Surrogate-model predictions

zinc-blende BAs, Mo-on-B substitution next to a vacancy on the As sublattice by surrogate HSE06 (remark: shallow levels aren't counted) → acceptor ionization energy (0/-1) 1.35 eV
rutile SnO2, Ca-on-Sn substitution next to a F-on-O substitution by estimated HSE06 (remark: shallow levels aren't counted) → (+1/0) donor level above the valence band 0.58 eV
alpha-quartz SiO2 (P3_221), P-on-O substitution next to interstitial O by ML-HSE06 → binding energy for P_O^{+1} + O_i^{0} → (P_O-O_i)^{+1} (positive = bound) 4.83 eV
zinc-blende InP (F-43m), Ti on In's site next to interstitial H by estimated HSE06 → binding energy for Ti_In^{0} + H_i^{+1} → (Ti_In-H_i)^{+1} (positive = bound) 0.29 eV
monoclinic Ga2O3, As-on-Ga substitution next to Fe at an interstitial site by ML-estimated HSE06 → binding energy for Fermi level at the host's own trapped hole's level (positive = bound) -1.3 eV
InGaZnO4 (P2/m), P on Zn's site next to Sc on Ga's site, an ordered alloy by ML-estimated HSE06 → binding energy for P_Zn^{+3} + Sc_Ga^{0} → (P_Zn-Sc_Ga)^{+3} (positive = bound) 0.14 eV
hexagonal La2O3 (P-3m1), C on O's site next to Sb on La's site by ML-estimated HSE06 (remark: shallow levels aren't counted) → (-1/-2) double acceptor level above the valence band 3.7 eV
corundum (Al2O3), S-on-O substitution next to a Sn-on-Al substitution by ML-HSE06 (remark: shallow levels aren't counted) → (+5/+3) transition level above the valence band 0.09 eV
tungstenite (WS2) (P6_3/mmc), Si-on-W substitution next to a Si-on-W substitution by estimated HSE06 → binding energy for neutral pair from neutral constituents (positive = bound) 0.21 eV
molybdenite (MoS2) (P6_3/mmc), Hf-on-Mo substitution next to a N-on-S substitution by ML-predicted HSE06 (remark: shallow levels aren't counted) → (0/-1) acceptor level below the conduction band 1.34 eV
ordered Hf0.5Zr0.5O2 (Pc), K-on-Hf substitution next to a Re-on-Zr substitution, an ordered alloy by estimated HSE06 (remark: shallow levels aren't counted) → (-4/-5) transition level above the valence band 5.32 eV
cubic GaAs, Mg-on-Ga substitution next to Cu at an interstitial site by ML-estimated HSE06 → binding energy for neutral pair from neutral constituents (positive = bound) 1.85 eV
4H-SiC, Bi-on-Si substitution next to a Ga-on-Si substitution by ML-estimated HSE06 → binding energy for Fermi energy at mid-gap (positive = bound) 0.47 eV
α-GaN, Re-on-Ga substitution next to a Sc-on-Ga substitution by ML-HSE06 → binding energy for Re_Ga^{+1} + Sc_Ga^{0} → (Re_Ga-Sc_Ga)^{+1} (positive = bound) 0.19 eV
beta-Si3N4 (P6_3/m), Ge-on-Si substitution next to Na at an interstitial site by surrogate HSE06 → binding energy for neutral pair from neutral constituents (positive = bound) 0.78 eV
ZrO2 (P21/c), Re migration by the interstitial mechanism, monoclinic, charge +5 by ML-predicted r²SCAN → migration barrier 2.48 eV
GaP (F-43m), vacancy-assisted diffusion of substitutional Br on P sites, zinc-blende, q = +3 by ML-estimated r²SCAN → migration barrier 2.6 eV
BeO (P6_3mc), vacancy-assisted diffusion of substitutional Te on O sites, wurtzite, q = +2 by estimated r²SCAN → migration barrier 4.15 eV
alpha-quartz GeO2 (P3121), In on Ge's site next to Sb on Ge's site by estimated HSE06 (remark: shallow levels aren't counted) → (+1/0) donor level above the valence band 0.65 eV
C (Fd-3m), diffusion of interstitial Zn, diamond-cubic, q = +2 by ML-estimated r²SCAN → migration barrier 1.34 eV
bixbyite In2O3 (Ia-3), La on In's site next to Na on In's site by ML-predicted HSE06 → binding energy for La_In^{0} + Na_In^{0} → (La_In-Na_In)^{0} (positive = bound) 0.6 eV
zircon-type ZrSiO4, Ca-on-Si substitution next to a F-on-O substitution by estimated HSE06 → binding energy for Fermi energy at mid-gap (positive = bound) 1.84 eV
Y3Al5O12 (Ia-3d), Br migration by the vacancy mechanism, garnet, on O's site, paired with a vacancy of O, charge +3 by ML-predicted HSE06 → migration barrier 2.02 eV
zinc-blende AlAs, S-on-As substitution next to Fe at an interstitial site by surrogate HSE06 (remark: shallow levels aren't counted) → (+1/0) donor level above the valence band 2.04 eV